Estimated by a model fitted to DFT

rock-salt MgO, Ge substituting for Mg adjacent to the B-on-Mg substitution / ML-predicted HSE06 / binding energy (positive if they attract) (B_Mg(0) + Ge_Mg(-2) → B_Mg–Ge_Mg(-2)): 2.33 eV
HfSiO4 [I41/amd], Se on O moving with a neighbouring V_O in charge state 0, zircon-type / ML-predicted r2SCAN / energy barrier for diffusion (excluding formation): 4.23 eV
zinc-blende GaAs [F-43m], nearest-neighbor pair of a Fe atom occupying a Ga site and Cd on the Ga site / estimated HSE06 / binding energy with pair and constituents neutral: 0.21 eV
α-quartz SiO2 [P3221], H_i-K_i pair / estimated HSE06 / binding energy, neutral complex from neutral partners: 4.64 eV
cuprite Cu2O, Pd in interstitial configuration, q = 0 / surrogate r2SCAN / diffusion barrier: 0.64 eV
monoclinic HfO2 [P21/c], Hf_i interstitial paired with a Li atom at an interstitial site / ML-HSE06 / binding energy for all-neutral constituents: 0.94 eV
θ-Al2O3, vacancy-mediated Br_O (V_O partner) [-1] / surrogate r2SCAN / migration barrier: 4.55 eV
2H-WSe2, nearest-neighbor pair of a K atom at an interstitial site and Al substituting for W / estimated HSE06 / E_B (neutral): 1.87 eV
rutile GeO2, Mg on Ge's site next to N on O's site / ML-estimated HSE06 (remark: shallow levels aren't counted) / depth of the +1/0 level below the CBM: 2.21 eV
zinc-blende InP, aluminum on the indium site next to carbon replacing a phosphorus atom / ML-predicted HSE06 / binding energy of the neutral pair: -0.08 eV
zinc-blende SiGe, Au_Si substitutional defect paired with Sc occupying one Si site at nearest-neighbour distance, an ordered alloy / ML-HSE06 / binding energy (positive if they attract) (Fermi level at the conduction band's bottom): -0.33 eV
ZnSe [F-43m], interstitial antimony diffusion, zinc-blende, charge +1 / surrogate HSE06 / long-range migration barrier: 0.63 eV